ML estimates for possibly hypothetical materials (not calculations):

We ran ML-r2SCAN+rVV10 with HSE06 band edges on the RbTmS2(0001) [R-3m]/Cu2ZnSnS4(100) [I-4] interface (remark: 4f levels left out) and found that its valence offset (film less substrate) is 0.82 eV.